compound, theory, electron barrier [eV]
Pd(111) on YOF(0001) (rhombohedral oxyfluoride structure), ML-r2SCAN+rVV10 with HSE06 band edges, 3.85
Rh(111) deposited on baddeleyite-type ZrO2(001), ML-r2SCAN+rVV10 with HSE06 band edges, 1.75
Fe(110) deposited on CaO(110), ML-r2SCAN+rVV10 with HSE06 band edges, 1.79
Tl(0001) deposited on WO3(010), ML-r2SCAN+rVV10 with HSE06 band edges, 0.07
Pt(001) deposited on SnO2(100), ML-r2SCAN+rVV10 with HSE06 band edges, 0.15
Mg(0001) deposited on corundum-type Al2O3(01−12), ML-r2SCAN+rVV10 with HSE06 band edges, 3.18
Cu(111) on BaSO4(001) (baryte structure), ML-r2SCAN+rVV10 with HSE06 band edges, 4.18
Zn(0001) on SrF2(110) (fluorite structure), ML-r2SCAN+rVV10 with HSE06 band edges, 3.69
Sn(100) deposited on Sr-terminated SrHfO3(101), ML-r2SCAN+rVV10 with HSE06 band edges, 2.23
AgMg(110) deposited on rutile-type TiO2(101), ML-r2SCAN+rVV10 with HSE06 band edges, 0.37
Na(110) deposited on ZnF2(100), ML-r2SCAN+rVV10 with HSE06 band edges, 0.28
In(101) deposited on LiCl(001), ML-r2SCAN+rVV10 with HSE06 band edges, 3.65